formula; space group; case; method; remark; transition level ε(0/1−) measured from the VBM [eV]
Sr₂Al₂O₅; Ima2; Cl(O); ML-HSE06; further charges may be stable; 4.15
BiPaS₄; C2/m; Vac(Pa); ML-r2SCAN with HSE06 band edges; further charges may be stable; 0.96
ThTiPbO6; C2/c; Cl on O's site; ML-HSE06; further charges may be stable; 2.86
Bi₂Si₂O₇; C2/m; N(O); ML-r2SCAN with HSE06 band edges; further charges may be stable; 0.97
HgSc₂S₄; Fd-3m; Li(Hg); ML-DD-RSH-CAM; further charges may be stable; 0.03
BaInBi; P3m1; interstitial Bi; ML-DD-RSH-CAM; further charges may be stable; 0.16
RbNaTe; Pnma; C(Te); ML-r2SCAN+rVV10 with HSE06 band edges; further charges may be stable; 2.47
olivine-type Ca₂SiSe₄; -; Li(Ca); ML-r2SCAN+rVV10 with HSE06 band edges; further charges may be stable; 0.87
LiSr2ReN4; P21/m; N vacancy; ML-r2SCAN with HSE06 band edges; further charges may be stable; 3.02
Tl₁₀ZnH₂₈C₅N₄O₁₄; I4₁/a; Vac(H); ML-HSE06; further charges may be stable; 1.78
BeSnAsP; I2₁2₁2₁; Se(As); ML-r2SCAN with HSE06 band edges; further charges may be stable; 1.27
Y₂Si₂O₇; C2/m; Mg(Y); ML-r2SCAN with HSE06 band edges; further charges may be stable; 1.70
YAgTeSe; P2₁/c; Hᵢ; ML-r2SCAN with HSE06 band edges; further charges may be stable; 0.61
Ba2B4Se13; P21/c; N on Se's site; ML-DD-RSH-CAM; further charges may be stable; 1.14
LaBO₃; P2₁/m; Ag(La); ML-r2SCAN with HSE06 band edges; further charges may be stable; 1.54
Ag₃SbO₃; R-3c; Vac(Sb); ML-r2SCAN with HSE06 band edges; further charges may be stable; 0.67